Machine-learning estimates, not calculations

[estimated HSE06] AlN (aluminum nitride), complex formed by P substituting for Al and Ba substituting for Al: complex binding energy for neutral defects (positive means attraction) = 3.34 eV
[surrogate HSE06] monoclinic ZrO2 (P21/c), Al on Zr's site next to Ta on Zr's site: complex binding energy for (Al_Zr-Ta_Zr)⁰ from Al_Zr¹⁻ + Ta_Zr¹⁺ (positive means attraction) = 0.34 eV
[ML-predicted HSE06] Ge (germanium), complex formed by a Te substitutional and a Li substitutional: complex binding energy for (Li_Ge-Te_Ge)¹⁺ from Li_Ge¹⁻ + Te_Ge²⁺ (positive means attraction) = 1.51 eV
[surrogate HSE06] anatase (titanium dioxide), complex formed by Mo substituting for Ti and As substituting for Ti (remark: shallow levels aren't counted): E(0/1−) - E_VBM = 3.46 eV
[surrogate HSE06] 3C-silicon carbide (F4̄3m), complex formed by O substituting for Si and N substituting for Si: complex binding energy for (N_Si-O_Si)³⁺ from N_Si¹⁺ + O_Si²⁺ (positive means attraction) = 0.03 eV
[ML-estimated HSE06] alpha-quartz silica, complex formed by an interstitial K atom and F substituting for O: complex binding energy for (F_O-Kᵢ)²⁻ from F_O¹⁻ + Kᵢ¹⁻ (positive means attraction) = 0 eV
[ML-estimated r²SCAN] bixbyite yttrium oxide (Ia3̄), interstitial B diffusion, q=-1: migration barrier = 1.85 eV
[estimated HSE06] MgO (magnesium oxide), complex formed by Te substituting for O and Sc substituting for Mg (remark: shallow levels aren't counted): E(1+/0) - E_VBM = 6.08 eV